Estimates, from a fitted model

Columns: ML-estimated static dielectric constant; ML-estimated bandgap [eV]
orthorhombic In0.14Fe1.86TiS5 (space group Cmcm, No. 63): 25, 0.37
GaSe0.98S0.02: 10, 2.12
Ti0.26Si0.74PbO3: 30, 3.81
FeI3: 6.6, 2.65
Sr5Si2CO11: 10, 6.29
CaZrSi3O9: 8, 6.71
CrS3: 11, 1.09
Ba2Y0.95Gd0.05NbCe0.016O6.032: 42, 3.93
NbClO2: 23, 3.03
CaSi2(ErO4)2: 10, 6.97
tetragonal Sr2LaNbPr0.0018Ce0.0162O6.04 (space group I4/m, No. 87): 35, 4.03
TbYbO3: 21, 4.21
Lu3Cr3Te2O13: 15, 2.54
TiNbAlO6: 26, 3.45
SrBe2P2: 14, 1.65
Ba2MnS4: 14, 1.46
NdAlS3: 19, 2.70
RbYbNb2O7: 28, 3.58
Sr2SmNbO6: 30, 3.86
AgBC: 12, 1.41
trigonal Ba3CuNb2O9 (space group P-3m1, No. 164): 36, 2.54
MgSeO3: 9, 5.43
monoclinic Ba2BNbO6 (space group C2/m, No. 12): 24, 3.60
CaMo0.1W0.9O4: 11, 4.52
Ba5P4O15: 11, 7.22
TiTe3H2O12: 17, 3.29
Ba2EuTaO6: 36, 3.83
Ba2GdTaO6: 39, 4.61
Li6Nb2H2O9: 13, 4.55
Ba4NdB3O10: 12, 5.29
FeAsO3: 9, 2.22
Ba5Bi2Br3F13: 14, 4.20